A fitted model's guesses (not calculations)

Formula	Symmetry	Case	Theory	Remark	Result
C₈H₁₉ClGaN	P2₁/m	-	ML-r²SCAN+rVV10	-	hole mass (along c) 5.9 m_e
AlTi₃C	C2/m	-	ML-r2SCAN	-	resistivity times mean free path 21.0 ×10⁻¹⁶ Ω m²
CuSrO₄H₄	P-1	-	ML-r²SCAN+U+rVV10	-	magnetisation 0.017 T
HgCuLi₃AtI₅	P2₁	-	ML-r²SCAN+rVV10	-	hole density of states mass 3.52 m_e
PdPtRu	P3m1	-	ML-r2SCAN	-	magnetic moment 0.000 μB per atom
C₁₂H₁₀Cl₂V₂O₄Pd	P-1	-	ML-HSE06	-	estimated band gap with spin-orbit coupling 3.15 eV
Sc4SiB4S	P-6m2	-	ML-r2SCAN	-	interband ε2 (0.5 eV) 28.1
BiCu₉Nb₆Zr₂P₁₃	Ibam	-	ML-r2SCAN	-	volume 15.3 Å³ per atom
face-centered cubic Pb (100) on top of tetragonal BaS₃ (001)	-	-	ML-r²SCAN+rVV10 with HSE06 band edges	this method failed a lab check	hole barrier 1.89 eV
SnPtTe	P2₁3	-	ML-r2SCAN	-	universal anisotropy index 0.192
CuInPaCl6	P-31c	-	ML-r²SCAN+rVV10	-	distance to the next valence band of its spin 0.000 eV
B₃H₉N₉O₂	P2₁	-	ML-r²SCAN+rVV10 shifted to the HSE06 gap	-	onset of direct absorption at 10 per μm 5.83 eV
Ba2PtS4	I4/mmm	-	ML-r2SCAN	-	elastic constant (C13) 32 GPa
AsRh₅Au₄	P4/mmm	-	ML-r2SCAN	-	Debye temperature 249 K
Sc₃Si₂B₄	P-62m	-	ML-r²SCAN+rVV10	-	interband ε2 (5 eV) 9.6
AgTh₂LaSrTe₇	P-1	-	ML-r²SCAN+rVV10	-	cohesive energy with spin-orbit coupling 4.47 eV/atom
In₅ScSr₄	P4/mmm	-	ML-r2SCAN	-	reflectance (650 nm) 60.1 %
Se₂WF₈	P-1	-	ML-r²SCAN+U+rVV10 and HSE06	-	total infrared intensity 3540 km/mol
AgIn₃Br₂Cl₈	P2₁/c	-	ML-r²SCAN+SOC	-	conduction spin splitting coefficient α 0.0000 eV Å
NpLi₆O₆	R-3m	calculated at 300 K	ML-r2SCAN	-	four phonon percent of heat carrying phonons scattering 5.66
BiPt₁₀Mn₄Ge	P-3	-	ML-r2SCAN	-	lead of parallel spins over the best other order -13 meV per magnetic atom
non-crystalline W₀.₆₄Mo₀.₂Ni₀.₁₆	-	-	ML-r2SCAN	a learned potential made the glass	mean coordination 12.8
AlPdTa	F-43m	-	ML-r2SCAN	-	reflectance below the gap 0.447
Ta12Mn6Zn3Cr2Ni	P4/mmm	-	ML-r2SCAN	-	permittivity at 633 nm (ε1) 10.9
Lu3Os	Pnma	-	ML-r2SCAN	-	lowest plasma frequency 1.81 eV
Rb₂Te₃	Immm	-	ML-HSE06	-	estimated least direct gap 1.34 eV
AlFeAc₂O₆	P2₁2₁2₁	-	ML-r²SCAN+U shifted to the HSE06 gap	-	birefringence at long wavelengths 0.0154
NiCu₃Y₆	P-6m2	-	ML-r2SCAN	-	cohesive energy 4.27 eV/atom
Cu₁₀LaSr	Pmmm	-	ML-r2SCAN	-	interband ε2 (2 eV) 9.7
RuLaSi₂	Immm	-	ML-r2SCAN	-	absorption of a small sphere in water (700 to 1350 nm) 6.24 μm²/μm³
SrAgF₆Cl	Ima2	-	ML-r²SCAN+SOC	-	conduction spin splitting 0.0 meV
CuY₃GeS₇	P6₃	-	ML-r2SCAN	-	highest phonon frequency 442 cm-1